Crystal, Space group, Functional, Hole eff. mass [m0]
Y6O5F8, P1, ML-r²SCAN, 3.8
NaGdSe2, R-3m, ML-r2SCAN+rVV10, 0.92
triclinic C17H13ClN2OS, "P-1, #2", ML-r2SCAN+rVV10, 9.4
orthorhombic Cs1 F3 Mg1, "Pnma, #62", ML-r2SCAN+U, 9.6
Sb4O3(NO3)2, P21/c, ML-r²SCAN, 3.8
BaNaBi, P3m1, ML-r2SCAN+rVV10, 0.54
monoclinic C2H7ClN4S, "P2_1/c, #14", ML-r2SCAN+rVV10, 6.8
monoclinic Nb2 Se9, "C2/c, #15", ML-r2SCAN+rVV10, 3.4